# Surrogate-model predictions for real and hypothetical materials (not first-principles results)

At the ML-r2SCAN+rVV10 with HSE06 band edges level, O incorporated on the Te sublattice (OTe) in Ag$_{2}$CdSiTeS$_{3}$ (Cm) (growth conditions giving the lowest defect formation energy) (remark: further charges may be stable) shows a formation energy (E$_{F}$ = E$_{g}$/2) of 1.3 eV.
At the ML-r2SCAN with HSE06 band edges level, Sn incorporated on the La sublattice (SnLa) in La$_{2}$Mg$_{2}$Te$_{5}$ (R-3m) (growth conditions giving the lowest defect formation energy) (remark: further charges may be stable) shows a formation energy (E$_{F}$ = E$_{g}$/2) of 0.4 eV.
According to ML-r2SCAN+rVV10 with HSE06 band edges, N on S's site in Na6SeS5 (P-62m) (in the growth that favours it most) (remark: further charges may be stable) has a formation energy (E$_{F}$ = E$_{g}$/2) of 3.8 eV.
According to ML-r2SCAN with HSE06 band edges, F incorporated on the O sublattice (FO) in Ca$_{4}$Ta$_{2}$O$_{9}$ (P2$_{1}$/c) (growth conditions giving the lowest defect formation energy) (remark: further charges may be stable) has a formation energy (E$_{F}$ = E$_{g}$/2) of -0.8 eV.
According to ML-r2SCAN with HSE06 band edges, Se incorporated on the Br sublattice (SeBr) in TbBi$_{2}$O$_{4}$Br (P4/mmm) (growth conditions giving the lowest defect formation energy) (remark: further charges may be stable) has a formation energy (E$_{F}$ = E$_{g}$/2) of 0.4 eV.
According to ML-r2SCAN with HSE06 band edges, Tb incorporated on the Ca sublattice (TbCa) in Ca$_{2}$AgBiS$_{4}$ (Fmm2) (growth conditions giving the lowest defect formation energy) (remark: further charges may be stable) has a formation energy (E$_{F}$ = E$_{g}$/2) of 0.1 eV.
At the ML-r2SCAN with HSE06 band edges level, Li incorporated on the Hg sublattice (LiHg) in Mg$_{2}$HgZnS$_{4}$ (I-42m) (growth conditions giving the lowest defect formation energy) (remark: further charges may be stable) shows a formation energy (E$_{F}$ = E$_{g}$/2) of 0.3 eV.
At the ML model of the study of a defect (r2SCAN, against HSE06's band edges) level, Li on Zn's site in Zn3BeSe4 (P-43m) (remark: further charges may be stable) shows an E$_{f}$(defect) at E$_{F}$ = (E$_{V}$ + E$_{C}$)/2 for the most favorable chemical potentials of -0.3 eV.
At the ML-r2SCAN with HSE06 band edges level, Li incorporated on the Cd sublattice (LiCd) in Cu$_{2}$CdGeSe$_{3}$S (Cm) (growth conditions giving the lowest defect formation energy) (remark: further charges may be stable) shows a formation energy (E$_{F}$ = E$_{g}$/2) of 0.2 eV.
At the ML-r2SCAN with HSE06 band edges level, Mg incorporated on the N sublattice (MgN) in GaAlN$_{2}$ (Pmc2$_{1}$) (growth conditions giving the lowest defect formation energy) (remark: further charges may be stable) shows a formation energy (E$_{F}$ = E$_{g}$/2) of 6.2 eV.
According to ML-r2SCAN with HSE06 band edges, a Cl interstitial defect (Cl$_{i}$) in SrBi$_{6}$O$_{4}$(PO$_{4}$)$_{4}$ (P-1) (growth conditions giving the lowest defect formation energy) (remark: further charges may be stable) has a formation energy (E$_{F}$ = E$_{g}$/2) of 2.6 eV.
According to ML-r2SCAN+rVV10 with HSE06 band edges, vanadium incorporated on the Al sublattice in Sr$_{2}$CaAl$_{2}$As$_{4}$ (C2/m) (growth conditions giving the lowest defect formation energy) (remark: further charges may be stable) has a formation energy (E$_{F}$ = E$_{g}$/2) of 0.6 eV.